Estimates for ideal, clean interfaces

RbHoSe2(10-14) [R-3m] on top of RbErO2(10-14) [R-3m] by ML-r²SCAN+rVV10 -> work of separation 0.67 J/m²
Pm-3m SrTl(110) on P-3m1 La2O2S(01-11) by ML-r²SCAN+rVV10 (remark: this method failed a lab check: work of separation) -> work of separation 0.77 J/m²
ScPt(110) [Pm-3m] on top of CdTe(110) [F-43m] by ML-r²SCAN+rVV10 (remark: this method failed a lab check: work of separation) -> work of separation 1.32 J/m²
NbN(100) [Fm-3m] on top of Bi2GeTe4(0001) [R-3m] by ML-r²SCAN+rVV10 (remark: this method failed a lab check: work of separation) -> work of separation 0.81 J/m²
PtSb(10-11) [P63/mmc] on top of MoTe2(001) [P21/m] by ML-r²SCAN+rVV10 -> work of separation 1.02 J/m²
Mg2Si(110) [Fm-3m] on top of Rb2ZnCl4(010) [Pnma] by ML-r²SCAN+rVV10 -> work of separation 0.62 J/m²
SrPd5(0001) [P6/mmm] on top of YScO3(110) [Pnma] by ML-r²SCAN+rVV10 (remark: this method failed a lab check: work of separation) -> work of separation 1.56 J/m²
Cu3Sn(100) [Pmmn] on top of NdCd(100) [Pm-3m] by ML-r²SCAN+rVV10 -> work of separation 2.32 J/m²
W(110)–MgTiO3(10−14) interface by ML-r²SCAN+rVV10 (remark: this method failed a lab check: a work of adhesion's change between two substrates) -> work of separation 1.56 J/m²
K2Se3(010) [Cmc21] on top of SmSF(001) [P4/nmm] by ML-r²SCAN+rVV10 -> work of separation 0.5 J/m²
Ag3PS4(100) [Pmn21] on top of Ca4Bi2O(001) [I4/mmm] by ML-r²SCAN+rVV10 -> work of separation 0.85 J/m²
MgAl2C2(0001) [P-3m1] on top of Bi2O2Te(101) [I4/mmm] by ML-r²SCAN+rVV10 -> work of separation 0.92 J/m²
P63/mmc Sm(0001) on P63/mmc Ti3SiC2(0001) by ML-r²SCAN+rVV10 -> work of separation 3.51 J/m²
P63/mmc WSe2(0001) on Pnma BeAl2O4(100) by ML-r²SCAN+rVV10 -> work of separation 0.53 J/m²
RuAl(111) [Pm-3m] on top of Sr(0001) [P63/mmc] by ML-r²SCAN+rVV10 -> work of separation 2.96 J/m²
Fm-3m ZrC(100) on Pnnm CrB4(001) by ML-r²SCAN+rVV10 -> work of separation 3.04 J/m²